Estimates, from a fitted model

Table. ML-estimated band gap [eV].
Rb2VAgTe4 0.9
BiSCl0.95Br0.05 1.9
ZnNa2Ge2O6 4.3
Os0.47Ru0.53AsS 1.2
CsIn0.95Ga0.05Te2 2.0
Zr4Cu3CaO12 2.1
In0.1Ga0.93As0.07P0.9 2.1
Sm3LaTb3H3O9 3.9
SbH3C2O3 3.7
KZn4(GaO3)3 3.0
ZnMn2O6 [P42/mnm, tetragonal] 0.9
BiNa2KS3 2.1
Ag0.325Tl0.325Bi0.45I2 1.7
AlSiAgS4 3.6
Cd3As1.8P0.2 0.17
HfPr2Te5 0.29
CuIn0.92Ga0.08Se2 1.1
O0.6SSe0.4Sn 1.9
Li0.18Na0.02CdP2 1.7
PtS7Ta2 [C2/m, monoclinic] 0.8
Bi2CeLi2Rb7Cl18 3.0
Cu1.85Zn0.66Cd0.44Ge0.1Sn0.9S4.1 1.5
Bi2SeS2 0.56
NaBSe3 2.3